Surrogate-model predictions

compound	theory	remark	result
KCl(100) (Fm$\bar{3}$m)/LiF(100) (Fm$\bar{3}$m) junction	ML-estimated r2SCAN+rVV10	-	ideal work of separation (W$_{sep}$) 0.3 J/m2
Ta$_{4}$AlC$_{3}$(0001) (P6$_{3}$/mmc)/Ta$_{2}$AlC(0001) (P6$_{3}$/mmc) junction	ML-estimated r2SCAN+rVV10	-	ideal work of separation (W$_{sep}$) 6.6 J/m2
LaSn$_{3}$(110) (Pm$\bar{3}$m)/InI(010) (Cmcm) junction	ML-estimated r2SCAN+rVV10	this method failed a lab check: work of separation	ideal work of separation (W$_{sep}$) 0.6 J/m2
V$_{3}$Si(110) (Pm$\bar{3}$n)/BP(110) (F$\bar{4}$3m) junction	ML-estimated r2SCAN+rVV10	this method failed a lab check: work of separation	ideal work of separation (W$_{sep}$) 4.2 J/m2
Au(111) (Fm$\bar{3}$m)/Y$_{2}$BiO$_{2}$(001) (I4/mmm) junction	ML-estimated r2SCAN+rVV10	-	ideal work of separation (W$_{sep}$) 3.1 J/m2
Pb(100) (Fm$\bar{3}$m)/Ge$_{4}$As$_{2}$Te$_{7}$(0001) (R$\bar{3}$m) junction	ML-estimated r2SCAN+rVV10	this method failed a lab check: work of separation	ideal work of separation (W$_{sep}$) 0.5 J/m2
Zn(0001) on HfSiO4(100) (zircon structure)	ML-estimated r2SCAN+rVV10	this method failed a lab check: a work of adhesion's change between two substrates	separation work 0.5 J/m2
F-43m BN(100) on P4/nmm BaHfN2(001)	ML-estimated r2SCAN+rVV10	-	ideal work of separation (W$_{sep}$) 1.3 J/m2
Pm-3m Ni3Si(111) on P-3m1 CaMg2Sb2(0001)	ML-estimated r2SCAN+rVV10	this method failed a lab check: work of separation	ideal work of separation (W$_{sep}$) 1.8 J/m2
P4/mbm Hf3Si2(111) on P4/mmm NbRu(111)	ML-estimated r2SCAN+rVV10	-	ideal work of separation (W$_{sep}$) 4.5 J/m2
MgMoN$_{2}$(10$\bar{1}$2) (P6$_{3}$/mmc)/AlGaAs$_{2}$(001) (P$\bar{4}$m2) [zincblende (100)] junction	ML-estimated r2SCAN+rVV10	-	ideal work of separation (W$_{sep}$) 1.2 J/m2
Fm-3m SrF2(111) on P-3m1 SrMg2Bi2(0001)	ML-estimated r2SCAN+rVV10	-	ideal work of separation (W$_{sep}$) 0.6 J/m2
SrAgP(0001) (P6$_{3}$/mmc)/PbS(111) (Fm$\bar{3}$m) junction	ML-estimated r2SCAN+rVV10	-	ideal work of separation (W$_{sep}$) 2.1 J/m2
Pm-3n Nb3Au(100) on Fm-3m Au(111)	ML-estimated r2SCAN+rVV10	-	ideal work of separation (W$_{sep}$) 3.4 J/m2
ZrOS(100) (P2$_{1}$3)/AgCuS(010) (Cmcm) junction	ML-estimated r2SCAN+rVV10	-	ideal work of separation (W$_{sep}$) 1.4 J/m2
WC(11$\bar{2}$0) (P$\bar{6}$m2)/Gd$_{2}$BiO$_{2}$(001) (I4/mmm) junction	ML-estimated r2SCAN+rVV10	-	ideal work of separation (W$_{sep}$) 3.2 J/m2
CdP$_{2}$(010) (Pna2$_{1}$)/In$_{4}$Sn$_{3}$O$_{12}$(001) (P$\bar{1}$) junction	ML-estimated r2SCAN+rVV10	-	ideal work of separation (W$_{sep}$) 0.9 J/m2
P63/mmc Be(10-10) on R-3m PtTe(0001)	ML-estimated r2SCAN+rVV10	-	ideal work of separation (W$_{sep}$) 1.1 J/m2
InTe(110) (Fm$\bar{3}$m)/PtSi(100) (Pnma) junction	ML-estimated r2SCAN+rVV10	-	ideal work of separation (W$_{sep}$) 1.4 J/m2
Sr$_{2}$Nb$_{2}$O$_{7}$(010) (Cmc2$_{1}$)/InGaAs$_{2}$(100) (P$\bar{4}$m2) [zincblende (110)] junction	ML-estimated r2SCAN+rVV10	-	ideal work of separation (W$_{sep}$) 0.8 J/m2
CoGa(110) (Pm$\bar{3}$m)/Zr$_{3}$O(10$\bar{1}$1) (R$\bar{3}$c) junction	ML-estimated r2SCAN+rVV10	-	ideal work of separation (W$_{sep}$) 3.1 J/m2
W$_{2}$C(101) (Pbcn)/MgB$_{2}$(10$\bar{1}$0) (P6/mmm) junction	ML-estimated r2SCAN+rVV10	-	ideal work of separation (W$_{sep}$) 5.8 J/m2
Al-terminated Nb$_{2}$AlC(0001) (211 MAX structure)/Ca(111) interface	ML-estimated r2SCAN+rVV10	this method has passed no lab check, and failed one on pairs that react	separation work 1.8 J/m2
La(111) (Fm$\bar{3}$m)/ScPtSb(110) (F$\bar{4}$3m) junction	ML-estimated r2SCAN+rVV10	this method failed a lab check: work of separation	ideal work of separation (W$_{sep}$) 2.2 J/m2